Rough figures, taken from calculations and perturbed at random.

Our approximate hybrid DFT (HSE06) estimate of the VBM of Al0.25Ga0.75N relative to GaN for the interface of Al0.25Ga0.75N on GaN(0001) is -0.06 eV.
Our approximate DFT (r2SCAN) estimate of the VBM of AlN relative to GaN for the AlN-on-GaN(0001) heterointerface is -0.53 eV.
The VBM of In0.5Ga0.5As relative to InP obtained with approximate hybrid DFT (HSE06) for the In0.5Ga0.5As-on-InP(001) heterointerface is 0.45 eV.
For the interface of germanium grown on (111) silicon, the approximate hybrid DFT (HSE06) VBM of Ge relative to Si is 1.16 eV.
Q: What is the approximate hybrid DFT (HSE06) VBM of In0.5Al0.5P relative to In0.5Ga0.5P for the interface of In0.5Al0.5P on In0.5Ga0.5P(001)? A: about -0.1 eV.
As for the interface of germanium grown on (001) silicon, the VBM of Ge relative to Si with approximate hybrid DFT (HSE06) comes out at 0.88 eV.
As for the interface of In0.25Ga0.75N on GaN(0001), the VBM of In0.25Ga0.75N relative to GaN with approximate DFT (r2SCAN) comes out at about 0.31 eV.
